Estimated by a model fitted to DFT

* NbP (101) (I4_1md) on SrCaSn (001) (Pnma): surrogate r2SCAN+rVV10 (remark: this method failed a lab check: work of separation) work of separation 1.8 J/m^2
* SrMg2Bi2 (0001) (P-3m1) on Al2O3 (0001) (R-3c): surrogate r2SCAN+rVV10 work of separation 2.1 J/m^2
* R-3m Sb(0001) on Pnma Cr3C(010): surrogate r2SCAN+rVV10 work of separation 3 J/m^2
* AlB2 (0001) (P6/mmm) on Sn (101) (I4_1/amd): surrogate r2SCAN+rVV10 work of separation 1.1 J/m^2
* BaSnO3 (110) (Pm-3m) on RbYS2 (10-14) (R-3m): surrogate r2SCAN+rVV10 work of separation 0.8 J/m^2
* HfMo2 (110) (Fd-3m) on CoPt (101) (P4/mmm): surrogate r2SCAN+rVV10 work of separation 4.4 J/m^2
* Fm-3m Pt(100) on P212121 BaGeO3(001): surrogate r2SCAN+rVV10 (remark: this method failed a lab check: work of separation) work of separation 1 J/m^2
* scheelite-structured BaWO4 (101)/Au (001) interface: surrogate r2SCAN+rVV10 (remark: this method failed a lab check: a work of adhesion's change between two substrates) work of separation 0.5 J/m^2